Estimates, from a fitted model

# ML-estimated heat of formation [eV/atom]; ML-estimated Debye temperature [K]; ML-estimated hardness [GPa]; ML-estimated thermal conductivity [W/(cm K)]
Pt3Sr (Pm-3m, No. 221) | -0.57, 230, 3.19, 0.292
Hg2Eu3 | -0.50, 130, 0.78, 0.079
Bi2SrO4 | -1.82, 200, 2.96, 0.0176
ZrCl0.05Br3.05 | -1.63, 150, 1.33, 0.0138
W2BaO7 | -2.52, 280, 4.73, 0.0197
NdSb0.6Ta0.4O4 | -3.03, 420, 6.8, 0.0245
Cs4Cu2HgIBr8 | -1.32, 110, 0.71, 0.00294
Co2O3 | -1.27, 620, 16.4, 0.172
In9K4 | -0.22, 170, 1.47, 0.0376
Mo2Na2O7 | -2.10, 340, 2.64, 0.0218
HgCe2Br7 | -1.91, 140, 0.83, 0.0053
FeH3 (Ama2, No. 40) | 0.08, 700, 4.97, 0.138
Fe0.85Si0.15Se1.33 | -0.45, 250, 3.19, 0.0169
W3Sn9Co6Ti10 | -0.35, 340, 6.7, 0.0337
BiNaF4 | -2.61, 280, 1.43, 0.0114
BeRb2H4 | -0.35, 250, 1.52, 0.0214
Sc2Sr5O8 | -3.40, 450, 6.8, 0.0267
MnZr | -0.22, 330, 4.98, 0.152
Al0.5HfZn2.5 | -0.35, 320, 4.52, 0.289
CuP2H4O8 | -1.73, 420, 4.14, 0.0292
CoBrO | -0.91, 220, 3.95, 0.058
Ga4Mg2SrSO12 | -2.46, 470, 7.4, 0.0255
CuAl2S4 | -1.10, 370, 3.65, 0.0237
Ru4Te9 | -0.41, 330, 6.3, 0.071